Surrogate-model predictions

Crystal  Theory  Work of separation [J/m²]
TiRe(110)/ScS(100) stack  ML-estimated r2SCAN+rVV10  2.5